# Surrogate-model predictions for possibly hypothetical materials

compound	theory	remark	formation energy E_f [eV/atom]
a-S0.48Se0.4Si0.12	ML-r2SCAN+rVV10	a learned potential made the glass	-0.1